Approximate values from a learned model for possibly hypothetical materials (not calculations)

Within ML-r²SCAN+rVV10, Sr5AuS4 (space group C2/m, no. 12) is found to have a bulk modulus of 47.5 GPa.